Estimates for ideal, clean interfaces

| Formula | Functional | Remark | Ideal work of separation (W_sep) [J/m2] |
|---|---|---|---|
| Pm-3m HfIr3(100) on Pm-3m HoMg(100) | ML-r2SCAN+rVV10 | - | 4.75 |
| orthorhombic LaRh(010)/tetragonal CuInSe2(110) interface | ML-r2SCAN+rVV10 | this method failed a lab check: work of separation | 1.37 |